Estimated by a model fitted to DFT

cubic PdCu₃(100) with a tetragonal Nb₃Si(100) overlayer by ML-predicted r2SCAN+rVV10 → work of interfacial separation 3.7 J/m^2